Machine-learning estimates, not calculations

surrogate r²SCAN+rVV10 gives Fm-3m Ca(111) on Pnnm Ti2Se(010) a work of separation of 1.74 J m⁻².
surrogate r²SCAN+rVV10 predicts that the fcc Ag(100)/cubic YP(100) interface has a work of separation of 1.37 J m⁻².
surrogate r²SCAN+rVV10 gives the orthorhombic Hf3AlN(001)/tetragonal TiSb2(110) interface a work of separation of 2.2 J m⁻².
surrogate r²SCAN+rVV10 predicts that the tetragonal WB(112)/rhombohedral AgScO2(01-12) interface (remark: this method failed a lab check: work of separation) has a work of separation of 1.63 J m⁻².
surrogate r²SCAN+rVV10 gives the NiAs-type RhTe(10-10)/monoclinic LaTaO4(001) interface (remark: this method failed a lab check: work of separation) a work of separation of 0.42 J m⁻².
surrogate r²SCAN+rVV10 gives the tetragonal TiH2(101)/hexagonal ScB2(0001) interface a work of separation of 5.45 J m⁻².
surrogate r²SCAN+rVV10 gives the hexagonal Tc(0001)/rhombohedral NdAlO3(10-11) interface (remark: this method failed a lab check: work of separation) a work of separation of 1.24 J m⁻².
surrogate r²SCAN+rVV10 predicts that P6222 NbSi2(10-10) on Fm-3m Tl2PtCl6(110) (remark: this method failed a lab check: work of separation) has a work of separation of 1.82 J m⁻².
surrogate r²SCAN+rVV10 predicts that the cubic ZnSe(100)/tetragonal LiOH(001) interface has a work of separation of 0.32 J m⁻².
surrogate r²SCAN+rVV10 predicts that the trigonal AgScSe2(0001)/cubic Cs2TeBr6(111) interface has a work of separation of 0.62 J m⁻².
surrogate r²SCAN+rVV10 predicts that the C15 HfMo2(110)/body-centered tetragonal In(101) interface has a work of separation of 3.11 J m⁻².
surrogate r²SCAN+rVV10 predicts that R-3m Bi3Se4(0001) on Fd-3m LuIr2(110) has a work of separation of 2.41 J m⁻².
surrogate r²SCAN+rVV10 gives Pm-3m RbAu(110) on F-43m ZnSe(100) a work of separation of 0.69 J m⁻².
surrogate r²SCAN+rVV10 predicts that the cubic GaP(110)/rhombohedral KPrO2(10-14) interface has a work of separation of 0.58 J m⁻².
surrogate r²SCAN+rVV10 predicts that the B2 TiTc(111)/cubic ZrRh3(110) interface has a work of separation of 5.25 J m⁻².
surrogate r²SCAN+rVV10 gives I4/mmm TaNi2(001) on P3121 IrGe4(10-11) a work of separation of 3.45 J m⁻².
surrogate r²SCAN+rVV10 predicts that the rhombohedral KErTe2(0001)/rhombohedral RbLuS2(10-14) interface has a work of separation of 0.42 J m⁻².
surrogate r²SCAN+rVV10 gives the orthorhombic ZnSiN2(100)/triclinic Te3SeO8(001) interface a work of separation of 1.17 J m⁻².
surrogate r²SCAN+rVV10 predicts that the monoclinic Cu2SiSe3(010)/cubic KHgF3(110) interface has a work of separation of 0.95 J m⁻².
surrogate r²SCAN+rVV10 gives the trigonal Ti2O(0001)/tetragonal NbAs(001) interface a work of separation of 4.7 J m⁻².
surrogate r²SCAN+rVV10 gives the cubic Ge(111)/rhombohedral RbSmO2(10-11) interface a work of separation of 0.76 J m⁻².
surrogate r²SCAN+rVV10 gives the interface between TiAl(101) and PtSi(210) (MnP structure) (remark: this method has passed no lab check, and failed one on pairs that react) a work of separation of 3.1 J m⁻².
surrogate r²SCAN+rVV10 gives R-3m MoB2(01-12) on Cmcm CaAg(010) a work of separation of 2.19 J m⁻².
surrogate r²SCAN+rVV10 predicts that the hcp Lu(10-10)/cubic YIr2(100) interface has a work of separation of 4.48 J m⁻².
surrogate r²SCAN+rVV10 gives the cubic MgAg(111)/cubic TaIr3(110) interface a work of separation of 3.97 J m⁻².
surrogate r²SCAN+rVV10 predicts that Pnma SrGd2O4(100) on Immm K2PtS2(011) has a work of separation of 0.77 J m⁻².
surrogate r²SCAN+rVV10 gives the fcc Pd(111)/B2 PrMg(111) interface a work of separation of 3.94 J m⁻².
surrogate r²SCAN+rVV10 gives P63/mmc PtSn(10-10) on Pnma Sr2Sn(001) (remark: this method failed a lab check: work of separation) a work of separation of 1.56 J m⁻².
surrogate r²SCAN+rVV10 predicts that the cubic La(111)/rhombohedral RbNdS2(10-11) interface (remark: this method failed a lab check: work of separation) has a work of separation of 0.8 J m⁻².
surrogate r²SCAN+rVV10 predicts that the orthorhombic YGe3(010)/hexagonal Zr3Al3C5(0001) interface has a work of separation of 2.53 J m⁻².
surrogate r²SCAN+rVV10 predicts that the orthorhombic Pt2Ge3(100)/hexagonal Mg(10-11) interface has a work of separation of 2.31 J m⁻².
surrogate r²SCAN+rVV10 predicts that the orthorhombic Ba2ZnBi2(110)/trigonal MgAl2C2(0001) interface has a work of separation of 0.56 J m⁻².